Machine-learning estimates

FeB4/GaP(110) contact by ML-r2SCAN with HSE06 band edges (remark: this method failed a lab check) -> φBn 1.13 eV
Mo3Os on Si(111) by ML-r2SCAN with HSE06 band edges (remark: this method failed a lab check) -> φBn 0.51 eV
Zr5Si3/AlP(110) contact by ML-r2SCAN with HSE06 band edges (remark: this method failed a lab check) -> φBn 0.52 eV
Ga on 3C-SiC(110) by ML-r2SCAN with HSE06 band edges (remark: this method failed a lab check) -> φBn 0.74 eV
VB2 on InP(110) by ML-r2SCAN with HSE06 band edges (remark: this method failed a lab check) -> φBn 0.21 eV
ScIr/AlSb(110) contact by ML-r2SCAN with HSE06 band edges (remark: this method failed a lab check) -> φBn 0.92 eV
AuGa2/AlGaN2(10-10) contact by ML-r2SCAN with HSE06 band edges (remark: this method failed a lab check) -> φBn 1.83 eV
ZrMo2/Si(001) contact, with interfacial Zr by ML-r2SCAN with HSE06 band edges (remark: this method failed a lab check) -> φBn 0.30 eV